{"formula": "TeSCl4", "sg": "Pmmm", "xc": "ML-HSE06", "electronic permittivity": 4.16}
{"formula": "amorphous Si66Sr34 oxide", "xc": "ML-HSE06", "remark": "a learned potential made the glass", "predicted gap with tail states [eV]": 5.39}
{"formula": "Ni(001) on β-NaFeO2-structured MgSiN2(010)", "xc": "ML-r2SCAN+rVV10 with HSE06 band edges", "electron barrier [eV]": 3.03}
{"formula": "Hf2V2Zn3", "sg": "P6/mmm", "xc": "ML-r²SCAN", "phonon-limited resistivity at 300 K [μΩ cm]": 70}
{"formula": "BP(001)/Ag3Sn interface", "xc": "ML-r²SCAN", "interface energy [J/m²]": 1.04}
{"formula": "CsCoVF6", "sg": "P2_1", "xc": "ML-HSE06", "electronic permittivity": 2.27}
{"formula": "Cd2Si2AsP3", "sg": "C2", "case": "In on Cd's site", "xc": "ML-HSE06", "remark": "further charges may be stable", "transition level above valence band (+1/0) [eV]": 1.92}
{"formula": "Ca7Ga5Pt6(10-11)", "sg": "P6_3/mmc", "xc": "ML-r²SCAN", "work function [eV]": 2.96}
{"formula": "Mn13H9CoPO5", "sg": "Imma", "xc": "ML-r2SCAN+rVV10", "hole mass [m_e]": 3.17}
{"formula": "largely disordered Y gate electrode on a-Al2O3", "xc": "ML-r²SCAN", "remark": "a learned potential made the glass", "unrelaxed work of separation [J/m²]": 4.57}
{"formula": "RbO_x-inserted amorphous SiO2/HfO2", "xc": "ML-r²SCAN", "remark": "a learned potential made the glass; this method failed a lab check; the HfO2 is largely crystalline", "threshold shift [V]": -2.192}
{"formula": "CrAsO4 (chromium arsenate)", "sg": "Cmcm", "xc": "ML-r2SCAN+U", "remark": "without LO-TO splitting", "highest zone-center phonon frequency [cm-1]": 926}